Estimates, from a fitted model

ML-estimated band gap [eV]
Cs2Lu0.2H4Se1.8HgO2 is 2.29
Rb1.53Cs0.47Hg6S7 is 1.60
GeNF is 4.24
Lu0.8Tm0.2VO4 is 3.68
Na4.2K0.8CuSO2 is 2.62
Tl4Nb2O11 (space group Pca21, orthorhombic) is 2.48
Cs0.04Tl0.96AlF4 (space group Pnma, orthorhombic) is 5.85
ZrNa2TeO6 is 3.64
RhBr2.16Cl0.84 is 1.55
Ba2ScSbSe6 is 1.28
Ga2Hg2Se5 is 1.49
BaCo2Au2F12 is 2.79
Y2C2Cl5 is 4.04
Pb0.04Sn0.96S0.81 is 1.11
KCaF3 is 10.86
Mg3Ti2(SiO4)3 is 2.12